Compound	Symmetry	System	Method	Remark	Result
In₂AlAsS₃ (010)	Cm	-	ML-r2SCAN+rVV10	-	surface energy 0.62 J/m²
Sn₀.₇₆B₀.₂₄O₁.₈₈ glass	-	-	ML-DFT-r2SCAN	a learned potential made the glass	static dielectric constant 12.8
Ti2N on Si(001)	-	-	ML-r2SCAN with HSE06 band edges	this method failed a lab check	electron barrier 0.42 eV
β-Al0.5In0.5GaO3/β-Al0.75Ga1.25O3 on β-Ga2O3(−201)	-	-	an ML model of a dielectric-dependent hybrid + SOC	this method failed a lab check	hole barrier from the first layer into the second 0.51 eV
Sc₃TiN₄	Pm3̄m	neutral v_{Ti}, in the titanium-rich limit	ML-DFT-r2SCAN	-	defect formation energy 5.31 eV
Al₂O₃-SiO₂-SrO glass (39.2 mol% SiO₂ and 21 mol% SrO, balance Al₂O₃)	-	-	ML-DFT-r2SCAN	a learned potential made the glass	formation energy -3.13 eV/atom
Li₂MgRuO₄	P2/m	-	ML-DFT-r2SCAN	-	mean electron mass 3.9 electron masses
Ag₄Ga₃Cr(SO₄)₈	C2/m	-	ML-r2SCANh	without LO-TO splitting	top optical phonon 1316 cm⁻¹
La₄Ge₇ (101)	C222₁	-	ML-DFT-r2SCAN	-	work function 3.54 eV
W₇(PO₄)₆	P1̄	-	ML-r2SCAN+rVV10	-	bulk modulus 101 GPa
NaLiPb₂Br₆ (101̄0)	R3	-	ML-r2SCAN+rVV10	-	ionization potential 6.77 eV
Nb₅₇P₁₈Si₂₅ glass	-	-	ML-DFT-r2SCAN	a learned potential made the glass; the modulus is about 15% above a fully relaxed glass's	Young's modulus 184 GPa
La₃HfSi₄MoO₁₄	C2/c	-	ML-r2SCAN+U	-	mean electron mass 4.9 electron masses
Ba₄Hf₂Al₇Ag₂	Cm	-	ML-DFT-r2SCAN	-	plasma frequency 2.10 eV
Mn₃BeSe₂S₂	I4/mmm	-	ML-DFT-r2SCAN	-	energy of formation -0.91 eV per atom
MoNi₃ on c-BN(001)	-	-	ML-r2SCAN with HSE06 band edges	this method failed a lab check	electron barrier 3.51 eV